# Output of a DFT surrogate (not first-principles results)

crystal & method & remark & predicted Eg (Tauc) [eV] \\
\hline
amorphous In11Ga6Te83 & ML-r2SCAN with HSE06's shift & a learned potential made the glass; this method failed a lab check & 0.6 \\
amorphous Sr64Co36 oxide & ML-r2SCAN with HSE06's shift & a learned potential made the glass; this method failed a lab check & 3.8 \\
a-Zr0.45Si0.39Sr0.16O1.84 & ML-r2SCAN with HSE06's shift & a learned potential made the glass; this method failed a lab check & 5.6 \\
a-Al0.53Si0.31La0.16O1.66 & ML-r2SCAN with HSE06's shift & a learned potential made the glass; this method failed a lab check & 6.5 \\
a-Zr0.58Ba0.42O1.58 & ML-r2SCAN with HSE06's shift & a learned potential made the glass; this method failed a lab check & 5.2 \\
amorphous magnesium silicon oxynitride (Mg0.54Si0.46O0.612N0.565) & ML-r2SCAN with HSE06's shift & a learned potential made the glass; this method failed a lab check & 4.5 \\
a-Ti0.65Zr0.21Ba0.14O1.86 & ML-r2SCAN with HSE06's shift & a learned potential made the glass; this method failed a lab check & 4.3 \\
amorphous Si86Al14 oxide & ML-r2SCAN with HSE06's shift & a learned potential made the glass; this method failed a lab check & 7.3 \\
amorphous Al71B15Si14 oxide & ML-r2SCAN with HSE06's shift & a learned potential made the glass; this method failed a lab check & 6.0 \\
a-Si0.44Ta0.37Ti0.19O2.19 & ML-r2SCAN with HSE06's shift & a learned potential made the glass; this method failed a lab check & 4.6 \\
a-Te0.89Ti0.11Ox & ML-r2SCAN with HSE06's shift & a learned potential made the glass; this method failed a lab check & 3.5 \\
a-Y0.7Nb0.25Ti0.05O1.78 & ML-r2SCAN with HSE06's shift & a learned potential made the glass; this method failed a lab check & 4.5 \\